Estimated by a model fitted to DFT

{"compound": "HfZrO4", "space_group": "Pc", "system": "Be on Hf's site next to Ti on Zr's site, an ordered alloy", "method": "ML-HSE06", "remark": "shallow levels aren't counted", "(3-/4-) defect level above the top of the valence band [eV]": 5.41}
{"compound": "wurtzite zinc oxide", "space_group": "#186", "system": "complex of Cu substituting for Zn and a F interstitial defect", "method": "surrogate HSE06", "remark": "shallow levels aren't counted", "(1+/0) defect level above the top of the valence band [eV]": 0.19}
{"compound": "InGaZnO4", "space_group": "P2/m", "system": "Fe on In's site next to Zr on Ga's site, an ordered alloy", "method": "ML-estimated HSE06", "remark": "shallow levels aren't counted", "(2+/1+) defect level above the top of the valence band [eV]": 0.1}
{"compound": "monoclinic zirconium dioxide", "space_group": "#14", "system": "complex of Al substituting for Zr and a Cr interstitial defect", "method": "ML-predicted HSE06", "remark": "shallow levels aren't counted", "(2+/1+) defect level above the top of the valence band [eV]": 2.29}
{"compound": "α-quartz GeO2", "space_group": "P3121", "system": "Lu on Ge's site next to a vacancy of Ge", "method": "ML-HSE06", "remark": "shallow levels aren't counted", "(1+/0) defect level above the top of the valence band [eV]": 1.55}
{"compound": "carbon", "space_group": "#227", "system": "complex of a substitutional As impurity and a Cl interstitial defect", "method": "ML-estimated HSE06", "remark": "shallow levels aren't counted", "(2+/1+) defect level above the top of the valence band [eV]": 1.66}
{"compound": "ferroelectric orthorhombic hafnia", "system": "complex of Sc substituting for Hf and Ta substituting for Hf", "method": "estimated HSE06", "remark": "shallow levels aren't counted", "(0/1-) defect level above the top of the valence band [eV]": 4.85}
{"compound": "tetragonal SrTiO3", "space_group": "I4/mcm", "system": "Fe on Ti's site next to Na on Ti's site", "method": "ML-HSE06", "remark": "shallow levels aren't counted", "(1+/0) defect level above the top of the valence band [eV]": 0.41}
{"compound": "copper(I) oxide", "space_group": "#224", "system": "complex of Hf substituting for Cu and N substituting for O", "method": "ML-HSE06", "remark": "shallow levels aren't counted", "(1+/0) defect level above the top of the valence band [eV]": 0.12}
{"compound": "zinc-blende Si₀.₅Ge₀.₅", "space_group": "#216", "system": "complex of Mg substituting for Si and Na substituting for Si, alloy in an ordered configuration", "method": "estimated HSE06", "remark": "shallow levels aren't counted", "(2-/3-) defect level above the top of the valence band [eV]": 0.85}
{"compound": "C-type yttria", "system": "complex of Ti substituting for Y and a F interstitial defect", "method": "ML-estimated HSE06", "remark": "shallow levels aren't counted", "(0/1-) defect level above the top of the valence band [eV]": 4.08}
{"compound": "hafnium silicate", "space_group": "#141", "system": "complex of Al substituting for Hf and a C interstitial defect", "method": "ML-predicted HSE06", "remark": "shallow levels aren't counted", "(1-/2-) defect level above the top of the valence band [eV]": 5.27}
{"compound": "wurtzite GaN", "space_group": "P63mc", "system": "C on N's site next to interstitial Cu", "method": "surrogate HSE06", "remark": "shallow levels aren't counted", "(1+/0) defect level above the top of the valence band [eV]": 1.04}
{"compound": "4H-silicon carbide", "system": "complex of Cu substituting for C and a Ni interstitial defect", "method": "ML-estimated HSE06", "remark": "shallow levels aren't counted", "(1-/2-) defect level above the top of the valence band [eV]": 2.38}
{"compound": "beta-gallium(III) oxide", "space_group": "#12", "system": "complex of Li substituting for Ga and Re substituting for Ga", "method": "estimated HSE06", "remark": "shallow levels aren't counted", "(0/1-) defect level above the top of the valence band [eV]": 3.34}
{"compound": "low quartz (silica)", "system": "complex of B substituting for Si and a Cu interstitial defect", "method": "ML-estimated HSE06", "remark": "shallow levels aren't counted", "(0/2-) defect level above the top of the valence band [eV]": 6.86}
{"compound": "boron nitride", "space_group": "#216", "system": "complex of Ge substituting for B and W substituting for B", "method": "estimated HSE06", "remark": "shallow levels aren't counted", "(1+/0) defect level above the top of the valence band [eV]": 4.14}
{"compound": "θ-aluminum oxide", "system": "complex of P substituting for Al and P substituting for Al", "method": "ML-predicted HSE06", "remark": "shallow levels aren't counted", "(2+/0) defect level above the top of the valence band [eV]": 4.35}
{"compound": "c-indium(III) oxide", "system": "complex of Mg substituting for In and Y substituting for In", "method": "estimated HSE06", "remark": "shallow levels aren't counted", "(1+/0) defect level above the top of the valence band [eV]": 0.47}
{"compound": "zinc-blende GaP", "space_group": "F-43m", "system": "As on P's site next to interstitial Co", "method": "surrogate HSE06", "remark": "shallow levels aren't counted", "(0/1-) defect level above the top of the valence band [eV]": 2.16}
{"compound": "calcium fluoride", "space_group": "#225", "system": "complex of Zr substituting for Ca and an O interstitial defect", "method": "estimated HSE06", "remark": "shallow levels aren't counted", "(0/1-) defect level above the top of the valence band [eV]": 7.97}
{"compound": "zinc-blende indium phosphide", "system": "complex of F substituting for P and N substituting for P", "method": "surrogate HSE06", "remark": "shallow levels aren't counted", "(1+/0) defect level above the top of the valence band [eV]": 0.94}
{"compound": "β-silicon nitride", "space_group": "#176", "system": "complex of Ge substituting for Si and Nb substituting for Si", "method": "ML-HSE06", "remark": "shallow levels aren't counted", "(1-/2-) defect level above the top of the valence band [eV]": 4.57}
{"compound": "disilicon dinitride oxide", "space_group": "#36", "system": "complex of the Si vacancy and a Cu interstitial defect", "method": "estimated HSE06", "remark": "shallow levels aren't counted", "(0/1-) defect level above the top of the valence band [eV]": 2.01}